Surrogate-model predictions

* Na (110) on an Al2SiO5 (101) substrate: ML-r2SCAN+rVV10 (remark: this method failed a lab check: a work of adhesion's change between two substrates) ideal work of separation (W_sep) 0.86 J/m^2
* orthorhombic BaPd (010) deposited on tetragonal SnO2 (100): ML-r2SCAN+rVV10 (remark: this method failed a lab check: work of separation) separation work 1.36 J/m^2
* hexagonal WC (10-10) deposited on cubic antiperovskite K3OI (100): ML-r2SCAN+rVV10 (remark: this method failed a lab check: work of separation) separation work 0.85 J/m^2
* B2 YbIn (110) deposited on fcc Cu (100): ML-r2SCAN+rVV10 separation work 2.84 J/m^2